Source of all values: a machine-learned model estimating the named method's output, not calculations or measurements. Some random noise has been added.

In this work, the work of separation for the Ti(0001)/Ti-ended Ti5Si3(10-11) (Mn5Si3 type) stack with 6.6e14 Cl atoms per square centimetre between the layers (remark: not checked against measurements) at the ML-predicted DFT-r2SCAN level is 0.88 J m-2.
For one Hf atom in an interstitial position at the boundary between SiGe(001) and a film of Tm (remark: an idealized interface), the interface segregation energy (referenced to the dopant inside the semiconductor, negative if the best interface site attracts it) at the ML-predicted DFT-r2SCAN level of theory is -1.4 eV.
We report the ML-predicted DFT-HSE06 association energy (energy released on pairing, with all species neutral) for the nearest-neighbour configuration of an extra Ru atom on the monolayer and Nb occupying one Mo site in ML MoS2 as about 1.71 eV.
According to ML-predicted DFT-HSE06, the binding energy (positive if they attract) (between neutral defects) for a Nb_{Ge}-Bi_{Ge} pair in diamond-cubic germanium (Fd3̄m, no. 227) equals 0.6 eV.
Using ML-predicted DFT-r2SCAN, we find that the segregation energy (final minus initial energy as the dopant leaves the semiconductor interior for the best interface site) for an interface between ScSi and Si(111) containing the Ge-on-Si substitution (remark: an idealized interface) is about -0.31 eV.
Based on ML-predicted r2SCAN+rVV10, the relaxed separation energy per unit area for the Au(111)-on-K-ended KMgF3(001) (cubic perovskite type) interface carrying 9.6 B atoms per square nanometre (remark: this method failed a lab check: a work of adhesion's change between two substrates) is estimated at 0.50 J m-2.
ML-predicted DFT-r2SCAN relaxed work of separation (cost per unit area of detaching the film, with the impurity on the more favourable face) for the Os(0001)/WO3(001) (monoclinic tungsten trioxide type) interface with N at 0.88 monolayer coverage (remark: not checked against measurements): 0.1 J m-2.
Note that the ML-predicted r2SCAN+rVV10 impurity-modified work of separation for the Li(110)/Ta2C(0001) (anti-CdI2 type) stack with N at 3.7 atoms per nm² between the layers (remark: this method has passed no lab check, and failed one on pairs that react) is 2.9 J m-2.
The ML-predicted DFT-r2SCAN data give the bulk-to-interface transfer energy (dopant energy at the best interface site minus that in the semiconductor) for B on a host lattice site sitting between the a-Ga2O3 film and the Si(001) surface (remark: an idealized interface; a learned potential made the glass) as 0.0 eV.
With ML-predicted DFT-HSE06, the interstitial trapping energy for one O atom in an interstitial position held at a vacancy decorated with three In on adjacent substitutional sites in Ge (remark: all defects neutral) is 2.4 eV.
With ML-predicted DFT-HSE06, the pair binding energy (neutral defects, positive if bound) for the Co_i–Ca_Ge pair in zinc-blende SiGe (an ordered alloy) is 2.6 eV.
Modelling As on O's site next to Bi on Zr's site in monoclinic ZrO2 (P21/c) with ML-predicted DFT-HSE06, one finds that the pair binding energy for neutral pair from neutral constituents (> 0 is attractive) is about 4.20 eV.
If ML-predicted DFT-HSE06 is used for the Nb-Al pair (Nb_i–Al_Si) in silicon-I, the resulting pair binding energy (neutral pair from neutral constituents, > 0 is attractive) is 2.05 eV.
Using ML-predicted DFT-r2SCAN, we find that the relaxed work of adhesion for Ir(001) in contact with NaF(001) (rock salt type) across an interface containing 9.6 H atoms per square nanometre (remark: not checked against measurements) is 0.01 J m-2.
Q: What is the ML-predicted DFT-HSE06 trap binding energy (last interstitial only, all species neutral, positive if trapped) for interstitial Pd bound to a single In4V defect in diamond-cubic germanium? A: 1.5 eV.
